1. rhombohedral C$_{11}$Ta$_5$Y$_6$ (R$\bar{3}$m, No. 166), Y_Ta–Ta_Y double antisite, charge: 0: ML-DFT-r2SCAN energy to exchange two nearby atoms 1.26 eV
2. trigonal CuHfP$_8$ (P$\bar{3}$1c, No. 163), Hf_Cu–Cu_Hf double antisite, charge: 0: ML-DFT-r2SCAN energy to exchange two nearby atoms 2.22 eV
3. triclinic Be$_2$Cu$_2$GeO$_5$ (P$\bar{1}$, No. 2), Ge_Be–Be_Ge double antisite, charge: 0: ML-DFT-r2SCAN energy to exchange two nearby atoms 2.12 eV
4. tetragonal Au$_2$InSnThY (P$\bar{4}$m2, No. 115), Au_Sn–Sn_Au double antisite, charge: 0: ML-r²SCAN+rVV10 energy to exchange two nearby atoms 1.82 eV
5. tetragonal CePdPt$_2$Si$_3$ (I$\bar{4}$m2, No. 119), Ce_Pt–Pt_Ce double antisite, charge: 0: ML-DFT-r2SCAN energy to exchange two nearby atoms 4.08 eV
6. β-CoSn$_3$, Co_Sn–Sn_Co double antisite, charge: 0: ML-DFT-r2SCAN energy to exchange two nearby atoms 2.41 eV
7. Sr6Cu2In (Immm), Cu and In on each other's sites, charge: 0: ML-DFT-r2SCAN energy to exchange two nearby atoms 0.42 eV
8. hexagonal AgCu$_2$Sr (P6$_3$/mmc, No. 194), Cu_Ag–Ag_Cu double antisite, charge: 0: ML-DFT-r2SCAN energy to exchange two nearby atoms 0.21 eV